A fitted model's guesses for possibly hypothetical materials (not simulated directly).

Compound & Symmetry & System & Method & Remark & Result \\
\hline
Li2BeGeSe4 & I-4 & - & ML-HSE06 & - & predicted Eg 2.9 eV \\
Hf3Ge2 on Si(111) & - & - & ML-r2SCAN with HSE06 band edges & this method failed a lab check & n-type SBH 0.4 eV \\
Cd₀.₅Zn₀.₅Se/InP heterostructure on In₀.₂₅Ga₀.₇₅Sb(110) & - & - & ML-HSE06 with spin–orbit coupling & this method failed a lab check & valence-band offset (Zn₀.₅Cd₀.₅Se minus InP) -0.4 eV \\
(110)-oriented Cd3 S1 surface & Pm3̄m, cubic & - & ML-r2SCAN & - & E_surf 0.3 J/m2 \\
Li1 Mn4 Te8 & R3̄m, rhombohedral & - & ML-r2SCAN & - & ΔEf -0.5 eV/atom \\
B1 C3 Hf2 Sc2 Ti1 & P3m1, trigonal & - & ML-r2SCAN & - & G 90 GPa \\
S3 Y1 Zn2 & Immm, orthorhombic & - & ML-r2SCAN & - & ωp 3.4 eV \\
C6 Mg1 Ta3 Zr2 & C2/m, monoclinic & - & ML-r2SCAN & - & predicted Eg 0.0 eV \\
Ba4 Ga2 O12 Te1 Ti1 & C2/m, monoclinic & - & ML-DD-r2SCANH with spin-orbit coupling & - & predicted Eg 3.4 eV \\
hexagonal tungsten bronze-type AlF₃ & - & interstitial H & ML-HSE06 & further charges may be stable & (0/−) charge transition level above the VBM 7.6 eV \\
O6 Rb1 Sb1 U1 & P4₁, tetragonal & vacancy on the Sb sublattice & ML-r2SCAN with HSE06 band edges & further charges may be stable & (+/0) charge transition level above the VBM 1.2 eV \\
monolayer PtS₂ contacted by PdBi₂ & - & - & ML-r2SCAN+rVV10 & - & work per unit area to rigidly separate the interface 0.4 J/m2 \\
C3 Fe1 K1 N3 & P2₁/c, monoclinic & - & ML-r2SCAN & - & valence-band hole effective mass 6 m0 \\
Cmcm SrSn(010) on Pnma SnSe(100) & - & - & ML-r2SCAN+rVV10 with HSE06 band edges & this method failed a lab check & n-type SBH -0.2 eV \\
Gd6 Mo1 O12 & R3̄, rhombohedral & Br atom occupying an O lattice site & ML-HSE06 & further charges may be stable & (+/0) charge transition level above the VBM 2.7 eV \\
Fe6 In4 Mg5 O20 & P2₁/c, monoclinic & - & ML-r2SCAN & - & electronic contribution to the dielectric constant 4.7 \\